Output of a DFT surrogate for real and hypothetical materials (not first-principles results):

When AlSbO3 in P21/c is calculated with ML-r2SCAN+U shifted to the HSE06 gap, the α_direct at λ = 589 nm is 0.0 per μm. We ran ML-r²SCAN on Mn2IF3 in C2221 and found that its shear wave velocity is 1.76 km s⁻¹. We ran ML-r²SCAN on Ta3CuZr5 in P-62m, No. 189 and found that its bulk-to-shear modulus ratio is 3.41. We ran ML-r²SCAN on UZnCsTe3 in Cmcm, No. 63 and found that its widest gap in the phonon density of states is 7 1/cm.